tetragonal Ra3Hf2O7 (I4/mmm) by ML-r2SCAN, quasi-harmonic to first order -> mean linear thermal expansion coefficient at 300 K from r2SCAN 8 ppm/K
non-crystalline As34Sb5Se61 by ML-r2SCAN+D3 (remark: a learned potential made the glass) -> energy of formation per atom 0.0 eV atom⁻¹
tetragonal In2RuO6 (I-42m) by ML-r²SCAN -> heat of formation -1.3 eV atom⁻¹
amorphous SiO2–HfO2 dielectric stack incorporating a layer of Bi–La–O with cation fractions of 50% Bi and 50% La by ML-r²SCAN (remark: a learned potential made the glass; this method failed a lab check; the HfO2 is largely crystalline) -> ΔVth -0.71 V
monoclinic Mg3Co2As4 (C2/m) by ML-r²SCAN -> predicted Eg 0.0 eV
amorphous Hf50Ni38Nb12 oxide by ML-r2SCAN+rVV10 (remark: a learned potential made the glass) -> ΔE_form -3.1 eV atom⁻¹
hexagonal Rb4Cu6O5 (10-12) surface (P-62c) by an ML model of the study of adsorption in HSE06 (starting from r2SCAN's structures) -> ΔE_ads(OH) at the HSE06 level 0.0 eV
monoclinic Ca2ScV2BiO10 (P21/c) by ML-r²SCAN -> hole effective mass 5 m₀
triclinic Sr2Sb6O11 (P1) by ML-HSE06 -> predicted Eg 3.3 eV
non-crystalline Ti0.81B0.19O1.905 by ML-r2SCAN with HSE06's shift (remark: a learned potential made the glass; this method failed a lab check) -> predicted Tauc optical gap 4.0 eV
Sc5Si3/diamond(110) contact by ML-r²SCAN -> interfacial energy σ 3.5 J m⁻²
cubic ZnS (Fm-3m), Br_{S} defect by ML-r2SCAN with HSE06 band edges (remark: further charges may be stable) -> transition level ε(+1/0) measured from the VBM 1.5 eV
non-crystalline Si0.8P0.1B0.1O2 by ML-r²SCAN (remark: a learned potential made the glass) -> total dielectric constant (electronic + ionic) 3.8
amorphous Ta38Y21Zr21Sc20 oxide by ML-r2SCAN+rVV10 (remark: a learned potential made the glass) -> ΔE_form -3.5 eV atom⁻¹
CdTe3O4 (Cmmm) by ML-r2SCAN+U -> heat of formation -0.8 eV atom⁻¹
cubic Os (Im-3m), dilute Zn solute by ML-r²SCAN -> solution energy relative to the elemental solute 0.8 eV
cubic MgBe3O4 (P-43m) by ML-HSE06 -> high-frequency dielectric constant 2.9
Cu3Be2S5 (C2), (10-2) surface by ML-r²SCAN -> γ_surf 0.6 J m⁻²
non-crystalline YLaOxNy (Y:La = 58:42, O:N = 45:55) by ML-r²SCAN (remark: a learned potential made the glass) -> total dielectric constant (electronic + ionic) 25
tetragonal Pd3Pt (I4/mmm) by ML-r²SCAN -> predicted Eg 0.0 eV
rhombohedral Ba6In4Te10Pt7Rh3 (0001) surface (R3m) by ML-r²SCAN -> workfunction 3.7 eV
PuF2(FH)2 (P63) by ML-HSE06 -> predicted Eg 2.3 eV
triclinic YPSe2S2 (P-1) by ML-r2SCAN+rVV10 -> electron effective mass m* 0.9 m₀
amorphous Mg81Al19 oxide by ML-r2SCAN with HSE06's shift (remark: a learned potential made the glass; this method failed a lab check) -> predicted Tauc optical gap 4.4 eV
trigonal Pb2Sb2O7 (P3121) by ML-r²SCAN -> hole effective mass 2.6 m₀
LaGaO3/KTa0.25Nb0.75O3 on SrHfO3(001) by an ML model of a dielectric-dependent hybrid with spin–orbit coupling (remark: this method failed a lab check) -> valence-band edge of LaGaO3 above that of KTa0.25Nb0.75O3 -0.2 eV
monoclinic Sr2Mn(OH)6 (P21/c) by ML-r2SCAN+U (remark: without LO-TO splitting) -> ω_max(Γ) 3775 1/cm
orthorhombic GeSBr2 (Pnna) by ML-r2SCAN+rVV10 -> hole effective mass 3 m₀
Bi3Te4 bilayer by ML-r2SCAN+rVV10 (remark: this method failed a lab check) -> interfacial work of separation 0.33 J m⁻²
orthorhombic PtSc6Se3S2 (111) surface (Cmmm) by ML-r²SCAN -> workfunction 3.2 eV
Ru(0001)/corundum-structured Ga2O3(11−20) by ML-r2SCAN+rVV10 with HSE06 band edges -> ΦBn 1.1 eV
tetragonal GaTaO4 (I41md), N_{O} defect by ML-HSE06 (remark: further charges may be stable) -> transition level ε(0/-1) measured from the VBM 1.6 eV